# Output of a DFT surrogate for materials that may not exist

Within ML-r²SCAN, CoPdTe$_{4}$ [P$\bar{1}$] is found to have a G of 25 GPa.
Within ML-r²SCAN, amorphous 39.1SiO$_{2}$–26.8HfO$_{2}$–11.7K$_{2}$O–22.3ZrO$_{2}$ (mol%) (remark: a learned potential made the glass) is found to have a static dielectric constant of 10.
a-Ge$_{0.92}$Sr$_{0.08}$O$_{1.469}$N$_{0.301}$ was studied in ML-r²SCAN (remark: a learned potential made the glass), where its energy of formation equals -1.9 eV/atom.
Within ML-r2SCAN+rVV10 with HSE06 band edges, Pb(111) on Zr-ended SrZrO3(101) (orthorhombic perovskite structure) is found to have an n-SBH of 2.0 eV.
Mg5Au3Zn [P63/mcm] was studied in ML-r²SCAN, where its bulk elastic modulus equals 74 GPa.
Within ML-PBEsol + SOC, Sc$_{3}$Pd$_{4}$In [P4/mmm] is found to have a bulk resistivity at room temperature of 22 μΩ-cm.
Within ML-r2SCAN+rVV10 on a learned potential's paths, migration of the Zn interstitial in Zn$_{2}$GaO$_{2}$N [P6$_{3}$mc] (ion charge: 2, path: the easiest) is found to have a migration energy barrier of 0.4 eV.
Within ML-r2SCAN+rVV10, P4$_{2}$/nmc ZrO$_{2}$(001) on top of I$\bar{4}$2d CuGaS$_{2}$(101) (remark: this method failed a lab check) is found to have an ideal work of separation of 0.7 J/m².
Within ML-HSE06 + SOC, In0.875Ga0.125As/InP on In0.1875Al0.8125As0.8125Sb0.1875(001) (remark: this method failed a lab check) is found to have an electron barrier from the first layer into the second layer of 0.5 eV.
An As atom occupying a Si lattice site (AsSi) in Al$_{4}$SiC$_{4}$ [P6$_{3}$mc] was studied in ML-r2SCAN with HSE06 band edges (remark: further charges may be stable), where its acceptor ionization energy (-/0) equals 2.0 eV.
Within an ML model of a dielectric-dependent hybrid + SOC, the junction between KNb$_{0.75}$Ta$_{0.25}$O$_{3}$ and AgTaO$_{3}$, strained to SrTiO$_{3}$ (001) (remark: this method failed a lab check) is found to have a hole barrier from the first layer into the second layer of -0.6 eV.
The (010) surface plane of Ru$_{3}$MnSi$_{4}$ [Pm] was studied in ML-r²SCAN, where its hydrogen adsorption energy calculated with the r²SCAN functional equals -0.4 eV.
Within ML-r2SCAN+rVV10 with HSE06 band edges, Fm$\bar{3}$m KF(100) grown on I$\bar{4}$2d CuGaS$_{2}$(110) is found to have a hole barrier from the film into the substrate of -3.5 eV.
Pt$_{3}$Sn(111)/1L ZrSe$_{2}$ was studied in ML-r2SCAN+rVV10, where its work of separation without relaxation equals 1.0 J/m².
Within ML-DD-r2SCANH with spin-orbit coupling, ZnTiO$_{3}$ (zinc metatitanate) [R3c] is found to have an estimated energy gap of 5.0 eV.
crystalline Os$_{3}$Mg/amorphous ZrO$_{2}$ was studied in ML-r²SCAN (remark: a learned potential made the glass; this method failed a lab check), where its Φ$_{m}$,eff equals 4.1 eV.
Within ML-r²SCAN, amorphous 74.3Y$_{2}$O$_{3}$–9.2Bi$_{2}$O$_{3}$–16.5PbO (mol%) (remark: a learned potential made the glass) is found to have a static dielectric constant of 20.
Within ML-r²SCAN, CrFe$_{2}$SiNi$_{6}$Ir [P6$_{3}$/mmc] is found to have a formation energy of -0.2 eV/atom.
Within ML-r2SCAN+U, Ba$_{2}$Ga$_{2}$RhF$_{12}$ [P$\bar{1}$] is found to have a G of 29 GPa.
(AgTe)F·4HF [Cc] was studied in ML-r2SCAN+rVV10, where its estimated energy gap equals 3.6 eV.
Be2GeON2 [P63] was studied in ML-DD-RSH-CAM with spin-orbit coupling, where its estimated energy gap equals 6.4 eV.
Within ML-r2SCAN with HSE06 band edges, a Ge-on-Be antisite defect (GeBe) in BeGeP$_{2}$ [I$\bar{4}$2d] (in the growth that favours it most) (remark: further charges may be stable) is found to have a formation energy (E$_{F}$ = E$_{g}$/2) of 0.8 eV.
Within ML-r²SCAN, the (100) surface plane of Ta$_{4}$Rh$_{5}$Sb$_{5}$ [I$\bar{4}$] (from the bulk band edges) is found to have an ionization energy of 4.9 eV.
Within ML-r²SCAN, Tb$_{6}$ThS$_{8}$ [C2/m] is found to have a G of 48 GPa.
Within ML-r²SCAN, a-Si$_{0.55}$Sc$_{0.35}$La$_{0.1}$O$_{1.226}$N$_{0.366}$ (remark: a learned potential made the glass) is found to have an energy of formation of -2.8 eV/atom.
Within an ML model of a dielectric-dependent hybrid + SOC, the junction between β-In$_{0.25}$Al$_{0.75}$GaO$_{3}$ and β-In$_{0.5}$Al$_{0.5}$GaO$_{3}$, strained to β-Al$_{0.25}$In$_{0.5}$Ga$_{1.25}$O$_{3}$ (010) (remark: this method failed a lab check) is found to have a hole barrier from the first layer into the second layer of -0.1 eV.
Within ML-r²SCAN, Bi$_{2}$Si$_{2}$O$_{7}$ [C2/m] is found to have a high-frequency relative permittivity of 4.0.
Within ML-r²SCAN, the (031) surface plane of RaV$_{2}$O$_{6}$ [Pnma] (from the bulk band edges) is found to have an ionization energy of 7.4 eV.
Within ML-r²SCAN, Al$_{4}$GeAs$_{2}$Se [I$\bar{4}$] is found to have a bulk elastic modulus of 69 GPa.
Within ML-r2SCAN with HSE06 band edges, the diamond(001)–TiSi$_{2}$ interface (remark: this method failed a lab check) is found to have an n-SBH of 3.8 eV.
The (103) surface plane of La$_{5}$Y$_{7}$Ni$_{3}$Se$_{2}$S$_{8}$ [P4mm] was studied in ML-r²SCAN, where its E$_{vac}$ − E$_{F}$ equals 2.7 eV.
the AlSb(001)–TaIr interface was studied in ML-r²SCAN, where its energy per unit interface area equals 0.9 J/m².